ZrNb₂ (space group P4/nmm, no. 129)
functional: ML-r2SCAN
absorptive part of the interband relative permittivity at 1.5 eV: 25

MnTi₅Se₁₀ (space group P-1, no. 2)
functional: ML-r2SCAN
absorptive part of the interband relative permittivity at 1.5 eV: 11

LaAg₂BaPt (space group I4mm, no. 107)
functional: ML-r2SCAN
absorptive part of the interband relative permittivity at 1.5 eV: 15

Rh2CrGa (space group Fm-3m)
functional: ML-r2SCAN
absorptive part of the interband relative permittivity at 1.5 eV: 31

La₆CoGaCu₂ (space group R3, no. 146)
functional: ML-r2SCAN
absorptive part of the interband relative permittivity at 1.5 eV: 29

BaCu₅Zn₄ (space group P4/mmm, no. 123)
functional: ML-r2SCAN
absorptive part of the interband relative permittivity at 1.5 eV: 19

Zn3Ga3Ag3Bi4Ir2 (space group P-3m1)
functional: ML-r2SCAN
absorptive part of the interband relative permittivity at 1.5 eV: 29

Y₂Pt₃AuAs₄ (space group P-4m2, no. 115)
functional: ML-r2SCAN
absorptive part of the interband relative permittivity at 1.5 eV: 19

ordered RhSn₀.₅Si₀.₅ (space group Pmmn, no. 59)
functional: ML-r2SCAN
absorptive part of the interband relative permittivity at 1.5 eV: 19

La4ZrGa5 (space group P4/mmm)
functional: ML-r2SCAN
absorptive part of the interband relative permittivity at 1.5 eV: 35

Ba₂NiPt₃Sn₄ (space group P-4m2, no. 115)
functional: ML-r2SCAN
absorptive part of the interband relative permittivity at 1.5 eV: 21

ZnGa₄Al₅ (space group Pmmm, no. 47)
functional: ML-r2SCAN
absorptive part of the interband relative permittivity at 1.5 eV: 32

Ba4Mg7Sc4Ga2Ag (space group P3m1)
functional: ML-r2SCAN
absorptive part of the interband relative permittivity at 1.5 eV: 19

Y₂Ca₃Au₂ (space group Cmmm, no. 65)
functional: ML-r2SCAN
absorptive part of the interband relative permittivity at 1.5 eV: 17

Ta₃VSn₂Ir₆ (space group P-3m1, no. 164)
functional: ML-r2SCAN
absorptive part of the interband relative permittivity at 1.5 eV: 23

TaCoPdZn (space group P4mm, no. 99)
functional: ML-r2SCAN
absorptive part of the interband relative permittivity at 1.5 eV: 25